According to ML-r2SCAN, the (011) surface plane of triclinic BaGeP2O8 (space group P-1) (from the bulk band edges) has an ionization energy of 8.09 eV.